However they are worded, all statements below give machine-learned estimates of the named method's results, not calculations or measurements. Some random noise has been added.

For the relaxed separation energy per unit area for the Au(001)/TaB(101) (CrB structure) interface after the addition of O at a coverage of 1 ML (remark: not checked against measurements), the surrogate r2SCAN value is about 0.0 J/m².
As for Na at an interstitial site taken up by an empty Zr lattice site in ZrO2 (P21/c) (remark: all defects neutral), the defect-defect binding energy with surrogate HSE06 comes out at about 6.4 eV.
The interfacial segregation energy that surrogate r2SCAN assigns to the Li interstitial at the junction of OsB2 and Ge(001) (remark: an idealized interface) is -0.4 eV.
Applied to a single Ru interstitial and Re on the Ge sublattice on neighbouring sites in SiGe, surrogate HSE06 gives the binding energy (cost of moving the two defects far apart, all species neutral) as 2.2 eV.
Turning to the Sb-on-O substitution directly beside the Pt interstitial in ZrO2, the surrogate HSE06 binding energy (drop in energy from two distant neutral defects to one neutral pair) amounts to 3.2 eV.
Result for an extra Ru atom between lattice sites trapped by the vacancy-centred S4V cluster in Si (remark: all defects neutral), surrogate HSE06 level, binding energy of the added interstitial: 1.2 eV.
The predicted pair binding strength (energy by which the neutral pair lies below its separate neutral constituents) for the W monovacancy in the first coordination shell of the Hf interstitial in bulk 2H-WSe2, using surrogate HSE06, is 5.9 eV.
Property: pairing energy (isolated neutral defects minus neutral pair, positive if bound); system: a single vanadium interstitial directly beside one S atom in place of a host O atom in rutile GeO2; surrogate HSE06 value: 0.6 eV.
Estimated relaxed adhesion energy (work per area to split the interface, minimized over which surface keeps the impurity) for Pt(001) bonded to RuO2(110) (rutile structure) with O at an areal density of 7.1 nm^-2 in between (remark: this method has passed no lab check, and failed one on pairs that react) (surrogate r2SCAN+rVV10): 1.7 J/m².
Result for the Ru interstitial at the C49-TiSi2 (C49)/SiGe(001) interface (remark: an idealized interface), surrogate r2SCAN level, dopant segregation energy (best interface site relative to the semiconductor interior, negative if the interface is preferred): about -2.59 eV.
The surrogate HSE06 number for the total vacancy-dopant binding energy of a vacant site bordered by one B and three C in substitutional positions in Ge (remark: all defects neutral) is 0.67 eV.
As for Ga occupying one Si site placed at the Sc3In-on-Si(110) interface (remark: an idealized interface), the interfacial segregation energy (energy at the preferred interface site, taking the semiconductor interior as zero) with surrogate r2SCAN comes out at about -0.8 eV.
This section concerns the Ta5B6 (relaxed from COD 1511648)/Si(110) heterointerface hosting interstitial Nb (remark: an idealized interface), whose interface segregation energy (lowest-energy interface site minus semiconductor bulk site) in surrogate r2SCAN is about -1.71 eV.
For a layer of Pd(001) on a substrate of baddeleyite-type ZrO2(-111) with 13.5 atoms/nm² of B sandwiched between them (remark: this method failed a lab check: a work of adhesion's change between two substrates), the relaxed separation work (lower of the values for leaving the impurity on the film or on the substrate) at the surrogate r2SCAN+rVV10 level of theory is 1.5 J/m².
